CsO(011)/RbDyO2(10-14), coincidence cell 2 was studied in ML-r2SCAN+rVV10 with HSE06 band edges (remark: 4f levels left out), where its valence offset (film less substrate) equals 1.92 eV.

AlAs(111)B/RbLaS2(0001), coincidence cell 3 was studied in ML-r2SCAN+rVV10 with HSE06 band edges, where its valence offset (film less substrate) equals 1.52 eV.

BiOF(001)/CdCN2(01-12) was studied in ML-r2SCAN+rVV10 with HSE06 band edges, where its valence offset (film less substrate) equals -2.12 eV.

Within ML-r2SCAN+rVV10 with HSE06 band edges, P42/mnm Bi2MgO6(110) on P42/mnm CoF2(110) is found to have a valence offset (film less substrate) of -0.21 eV.

BaSiN2(010)/InGaSb2(001) [zincblende (100)] was studied in ML-r2SCAN+rVV10 with HSE06 band edges, where its valence offset (film less substrate) equals -0.87 eV.

Pnma MoO3(100) on Pna21 BiInO3(100) was studied in ML-r2SCAN+rVV10 with HSE06 band edges, where its valence offset (film less substrate) equals -1.87 eV.

AlInN2(100) [wurtzite (11-20)]/SiO2(100) [I-42d] was studied in ML-r2SCAN+rVV10 with HSE06 band edges, where its valence offset (film less substrate) equals 2.60 eV.

KNdS2(10-14)/CaO2(001) was studied in ML-r2SCAN+rVV10 with HSE06 band edges (remark: 4f levels left out), where its valence offset (film less substrate) equals 1.26 eV.

Within ML-r2SCAN+rVV10 with HSE06 band edges, hexagonal MoTe2(0001)/LaGdO3(100) [Pnma] (remark: 4f levels left out) is found to have a valence offset (film less substrate) of 1.27 eV.

Within ML-r2SCAN+rVV10 with HSE06 band edges, Ca2SiO4(010)/tetragonal BaTiO3(110) is found to have a valence offset (film less substrate) of -0.40 eV.

SrBi2Ta2O9(100)/NaI(100) was studied in ML-r2SCAN+rVV10 with HSE06 band edges, where its valence offset (film less substrate) equals -1.36 eV.

Within ML-r2SCAN+rVV10 with HSE06 band edges, cubic CdS(110)/Sb2S3(100) is found to have a valence offset (film less substrate) of -0.37 eV.

SiO2(100) [P41212]/Cu2MgSiSe4(010) was studied in ML-r2SCAN+rVV10 with HSE06 band edges, where its valence offset (film less substrate) equals -3.27 eV.

I4/mmm Ba2HfS4(001) on Fd-3m Ge(110) was studied in ML-r2SCAN+rVV10 with HSE06 band edges, where its valence offset (film less substrate) equals -2.16 eV.

P-3m1 MgCl2(0001) on P-3m1 BaMg2Bi2(10-11) was studied in ML-r2SCAN+rVV10 with HSE06 band edges, where its valence offset (film less substrate) equals -5.93 eV.

CuInS2(101)/DyNiSb(100) was studied in ML-r2SCAN+rVV10 with HSE06 band edges (remark: 4f levels left out), where its valence offset (film less substrate) equals -0.86 eV.

Ca3V2O8(100)/La2SiO5(100) was studied in ML-r2SCAN+rVV10 with HSE06 band edges, where its valence offset (film less substrate) equals -0.30 eV.

Within ML-r2SCAN+rVV10 with HSE06 band edges, trigonal GeO2(10-10)/rhombohedral MoS2(0001) is found to have a valence offset (film less substrate) of -3.55 eV.

Within ML-r2SCAN+rVV10 with HSE06 band edges, Cm ScAl3N4(010) [wurtzite (11-20)] on P21/c SrNb2O6(101) is found to have a valence offset (film less substrate) of 1.70 eV.

Within ML-r2SCAN+rVV10 with HSE06 band edges, ScF3(110)/SrO(100) is found to have a valence offset (film less substrate) of -4.86 eV.

Within ML-r2SCAN+rVV10 with HSE06 band edges, NaCl(100)/GaF3(01-12) is found to have a valence offset (film less substrate) of 4.58 eV.

BiGaO3(001)/Ba3As2O8(0001) was studied in ML-r2SCAN+rVV10 with HSE06 band edges, where its valence offset (film less substrate) equals -0.16 eV.

CuInS2(101)/ZnTe(110) was studied in ML-r2SCAN+rVV10 with HSE06 band edges, where its valence offset (film less substrate) equals -0.25 eV.

Within ML-r2SCAN+rVV10 with HSE06 band edges, P21/c NdS2(100) on I-42d CuGaSe2(110) (remark: 4f levels left out) is found to have a valence offset (film less substrate) of -0.73 eV.